These calculated values have been blurred a little, so none is exact

approximate hybrid DFT (HSE06) gives Mg on Hf's site next to Sc on Hf's site in monoclinic HfO2 (space group P21/c) (remark: the host may rearrange around Mg_Hf–Sc_Hf(+1)) a transition level above valence band (+1/0) of 0.51 eV.